Surrogate-model predictions

Formula; Functional; Remark; Ideal work of separation [J/m2]
orthorhombic ZrO2(110) on tetragonal CuAlS2(110); ML-r2SCAN+rVV10; -; 1.62
orthorhombic BiTaO4(010) on rhombohedral MoS2(0001); ML-r2SCAN+rVV10; -; 0.28
tetragonal TiAl3(101) on hexagonal Y5Ge3(10-10); ML-r2SCAN+rVV10; -; 2.54
Au(001) on top of Ca-terminated CaTiO3(010); ML-r2SCAN+rVV10; this method failed a lab check: a work of adhesion's change between two substrates; 0.94
cubic Rb2Se(110) on tetragonal AgAuF4(110); ML-r2SCAN+rVV10; -; 1.2
cubic Cr(100) on tetragonal Bi2O2Se(101); ML-r2SCAN+rVV10; this method failed a lab check: work of separation; 2.29
cubic CoAl(110) on cubic Li2Te(111); ML-r2SCAN+rVV10; this method failed a lab check: work of separation; 0.8
cubic ScPtSb(110) on cubic ZnS(110); ML-r2SCAN+rVV10; -; 0.91
tetragonal TiAl(110) on cubic Ti3InN(110); ML-r2SCAN+rVV10; -; 3.23
cubic YZn(110) on cubic CdSe(110); ML-r2SCAN+rVV10; this method failed a lab check: work of separation; 1.7
tetragonal Hf3Ge2(100) on orthorhombic PdSi(011); ML-r2SCAN+rVV10; -; 3.14
P42/mnm CrO2(101) on C2/c LaNbO4(110); ML-r2SCAN+rVV10; this method failed a lab check: work of separation; 1.5
Pm-3m Ni3Si(110) on Cmcm ZrGe2(010); ML-r2SCAN+rVV10; -; 3.88
monoclinic Ni3Sn4(100) on tetragonal Ba4Sb2O(001); ML-r2SCAN+rVV10; this method failed a lab check: work of separation; 1.53
P63/mmc Ru(10-11) on P42/mnm ZnF2(101); ML-r2SCAN+rVV10; this method failed a lab check: work of separation; 1.16
cubic La(110) on cubic YIr2(100); ML-r2SCAN+rVV10; -; 3.69
hexagonal Ti5Si3(10-10) on cubic Cu3TaS4(100); ML-r2SCAN+rVV10; this method failed a lab check: work of separation; 2.43
cubic TaC(100) on cubic Mo3Ga(100); ML-r2SCAN+rVV10; -; 2.96
tetragonal CuAlS2(101) on trigonal CuScS2(11-20); ML-r2SCAN+rVV10; -; 0.55
tetragonal PbTiO3(100) on rhombohedral KErS2(0001); ML-r2SCAN+rVV10; -; 0.48
hexagonal CdBr2(0001) on cubic Ge(110); ML-r2SCAN+rVV10; -; 0.21
cubic BaSnO3(100) on trigonal La2O2Se(01-11); ML-r2SCAN+rVV10; -; 1.54
Pnma PtSi(101) on P6/mmm YGa2(0001); ML-r2SCAN+rVV10; -; 3.22
trigonal Ta2C(10-10) on orthorhombic Ag3Sn(001); ML-r2SCAN+rVV10; -; 3.44